Approximate values from a learned model for real and hypothetical materials (not simulated directly):

| crystal | symmetry | functional | directionally averaged lattice thermal conductivity κ_l at room temperature for a monoisotopic composition (Peierls–Boltzmann equation, r2SCAN) [W/(m·K)] |
|---|---|---|---|
| ScSbTe3 | R3m | ML-r2SCAN meta-GGA | 2.35 |